Properties predicted by machine learning for real and hypothetical materials:

BaAl₂Te₄ (100) [P4/nbm] deposited on Ga₂O₃ (100) [C2/m], lattice match 2 | ML-r2SCAN+rVV10 with HSE06 band edges | CBO (BaAl₂Te₄ relative to Ga₂O₃) 0.33 eV